Rough figures, taken from calculations and perturbed at random.

When cubic VN(100) on chalcopyrite-type CuPN2(101) (remark: this method failed a lab check: a barrier's change between two metals on one substrate) is treated with approximate r2SCAN+rVV10 with HSE06 band edges, the p-type SBH is 0.78 eV.
Evaluating the VBM of In0.25Al0.75As0.4375Sb0.5625 relative to AlSb for In0.25Al0.75As0.4375Sb0.5625/AlSb on Al0.4375Ga0.5625Sb(001) with approximate HSE06 with spin–orbit coupling gives about -0.21 eV.
Here the association energy for Fermi energy at mid-gap (energy released on pairing) for a Mg–C defect pair (Mg_Al–C_N) in AlN is given by approximate hybrid DFT (HSE06) as about -0.6 eV.
For the ideal work of separation with unrelaxed surfaces for the Ca3Sr/Al2O3 interface (remark: a learned potential made the glass), the approximate DFT (r2SCAN) value is 2.67 J/m^2.
Using approximate hybrid DFT (HSE06), we find that the site-energy difference ΔE (In0.25Ga0.75N interior − GaN interior) for interstitial H at the In0.25Ga0.75N/GaN(0001) interface (2.85×10¹⁴/cm²) is -0.52 eV.
The approximate hybrid DFT (HSE06) number for the interface segregation energy with respect to a bulk-like site in In0.5Ga0.5P of Cu as an interstitial at the interface of In0.5Ga0.5P on GaAs(001) (1.56×10¹⁴ per cm²) is 0.06 eV.
Result for migration of the Au_Co–V_Co pair in fluorite-type CoSi2, approximate DFT (r2SCAN) level, energy barrier for three-dimensional migration: about 2.28 eV.
For tellurium occupying the nitrogen site at the boundary between the Al0.25Ga0.75N layer and the underlying GaN(0001) (2.85×10¹⁴/cm²), approximate DFT (r2SCAN) gives the interface segregation energy with respect to a bulk-like site in GaN as about -0.06 eV.
Method: approximate HSE06 with spin–orbit coupling; property: E_seg (bulk → site); structure: the Si/amorphous Ti0.50Si0.50 interface (sample 4) with C in place of Si at site 3 of layer 1 (neighboring atoms: 2 Ti and 3 Si); value: about -0.8 eV.
With the approximate hybrid DFT (HSE06) functional, the ε(2-/3-) − E_v for N vacancy in wurtzite AlN (P63mc) (remark: at or just beyond a band edge in HSE06) works out to about 5.44 eV.
Applied to migration of the O_F–V_F pair in orthorhombic YF3 (net charge 0), approximate hybrid DFT (HSE06) gives the highest saddle-point energy for solute jumps as about 0.35 eV.
